Estimates, from a fitted model

For each compound: ML-estimated band-gap energy [eV]; ML-estimated highest phonon frequency [cm-1]
K₁.₈Na₀.₂O, 3.07, 295
Si6H2S13, 3.98, 1597
WSe₁.₂Te₀.₈, 1.23, 292
K₁.₉Tl₀.₁NbCuSe₄, 2.14, 316
LaCaAs₀.₉P₀.₁Se, 1.41, 238
Mn₀.₆Ti₀.₄O₂, 1.41, 768
CaNiBi₄Te₈, 0.18, 165
AgCu₃TiSe₄, 1.31, 324
KYbHgSe₃, 1.64, 209
Zn₂EuGa₂S₆, 2.72, 397
R-3m Bi₁.₉₆Sn₀.₀₄S₃, 1.12, 290
IrSb₀.₉W₀.₁O₄, 1.92, 832
Sc₃SbO₇, 4.84, 825
Zn₂.₄Cd₀.₆P₂, 1.15, 332
Fd-3m Zn(TbO2)2, 4.31, 626
BaCrAgS₃, 1.24, 353